## amorphous As₂₆Se₆₁Te₁₃
ML-hybrid DFT (HSE06) results
remark: a learned potential made the glass
predicted gap without tail states: 1.91 eV